# Surrogate-model predictions for materials that may not exist

## PbHf0.75Sn0.25O3/PbSnO3 on LaSc0.5Lu0.5O3(001)
an ML model of a dielectric-dependent hybrid with spin–orbit coupling results
remark: this method failed a lab check
valence band offset (PbHf0.75Sn0.25O3 relative to PbSnO3): 0.15 eV

## melt-quenched amorphous titanium silicon oxynitride (Ti0.5Si0.5O1.357N0.429)
ML-DFT (r2SCAN) results
remark: a learned potential made the glass
energy of formation: -2.44 eV per atom

## Ge0.46875Si0.53125–Si0.59375Ge0.34375Sn0.0625 heterointerface on Si0.72Ge0.28(001)
ML-HSE06 with spin–orbit coupling results
remark: this method failed a lab check
conduction band offset (Si0.59375Ge0.34375Sn0.0625 relative to Si0.53125Ge0.46875): -0.06 eV

## ZrSiSe/HfS2 monolayer
ML-r2SCAN+rVV10 results
unrelaxed interfacial cleavage energy: 0.25 J m⁻²

## Sb2O5 (Fm-3m)
ML-hybrid DFT (HSE06) results
formation energy from the elements: -1.17 eV per atom

## BaSrZn2Se4 (Ibam), (001) surface
ML-DFT (r2SCAN) results
ionization energy: 3.84 eV

## Rh3Ho2Ge5(010) slab (Ibam)
ML-DFT (r2SCAN) results
WF: 4.17 eV

## Fe3Ti2Sb(01-11) slab (P-3m1)
ML-DFT (r2SCAN) results
E_surf: 1.77 J m⁻²

## InNi6As (P4/mmm)
ML-DFT (r2SCAN) results
compression modulus: 189 GPa

## melt-quenched amorphous Te0.46Sb0.25Si0.21Ga0.08
ML-r2SCAN with HSE06's shift results
remark: a learned potential made the glass; this method failed a lab check
predicted optical band gap Eg from the Tauc plot: 0.73 eV

## MgCu2SiTeSe3 (Cm), substitutional Pt impurity at the Si site
ML-hybrid DFT (HSE06) results
remark: further charges may be stable
trap level Et − Ev (0/-): 0.77 eV

## Fe2Ge3O8(100) slab (C2/m)
ML-RPBE results
H adsorption energy (RPBE): 0.50 eV

## HgTe5O11(100) slab (C2/c)
an ML model of the study of adsorption in HSE06 (starting from r2SCAN+rVV10's structures) results
HSE06 adsorption energy of S: 1.25 eV

## Y6H6F4P2O3 (P21)
ML-r2SCAN+rVV10 results
me*: 1.59 mₑ

## melt-quenched amorphous W0.83Ta0.17Ox
ML-r2SCAN+rVV10 results
remark: a learned potential made the glass
density: 5.60 g/cm3

## ZnLa3O6 (Cmc21)
ML-DFT (r2SCAN) results
predicted bandgap energy: 0.00 eV

## ZnAlPS (C2/m), P vacancy
ML-DD-RSH-CAM results
remark: further charges may be stable
trap level Et − Ev (0/-): 2.00 eV

## InSb/a-Al0.8Tm0.2O1.5 interface
ML-r2SCAN with hybrid band edges results
remark: a learned potential made the glass; this method failed a lab check; 4f levels left out
conduction-band offset ΔEc (Al0.8Tm0.2O1.5 relative to InSb): 3.38 eV

## melt-quenched amorphous silicon lanthanum oxynitride (Si0.7La0.3O0.794N0.704)
ML-r2SCAN+rVV10 results
remark: a learned potential made the glass
formation energy E_f: -2.31 eV per atom

## Ti16CoNi3Rh4 (P-6m2)
ML-DFT (r2SCAN) results
formation energy from the elements: -0.42 eV per atom

## In0.375Ga0.625As0.4375Sb0.5625–InP0.375As0.625 heterointerface on InP(001)
ML-HSE06 with spin–orbit coupling results
remark: this method failed a lab check
conduction band offset (InAs0.625P0.375 relative to In0.375Ga0.625As0.4375Sb0.5625): -0.35 eV

## Pm-3m NdZn(100) on Fm-3m TiN(100)
ML-r2SCAN+rVV10 results
remark: this method failed a lab check
ideal work of separation (W_sep): 1.82 J m⁻²

## amorphous Te74B26 oxide
ML-r2SCAN with HSE06's shift results
remark: a learned potential made the glass; this method failed a lab check
predicted optical band gap Eg from the Tauc plot: 3.63 eV

## Cu (100)/GeSe monolayer
ML-r2SCAN+rVV10 results
unrelaxed interfacial cleavage energy: 1.34 J m⁻²